Estimated by a model fitted to DFT

formula & method & remark & work of separation [J/m²] \\
\hline
orthorhombic Sr$_2$Si (100) grown on hexagonal AlN (10$\bar{1}$0) & surrogate r2SCAN+rVV10 & - & 1.51 \\
orthorhombic Pd$_3$Te$_2$ (010) grown on hexagonal Ti (10$\bar{1}$0) & surrogate r2SCAN+rVV10 & - & 3.64 \\
rhombohedral MoS$_2$ (0001) grown on trigonal ZrS$_2$ (0001) & surrogate r2SCAN+rVV10 & - & 0.28 \\
bcc Mo (100) grown on rhombohedral KLaTe$_2$ (10$\bar{1}$4) & surrogate r2SCAN+rVV10 & this method failed a lab check: work of separation & 1.47 \\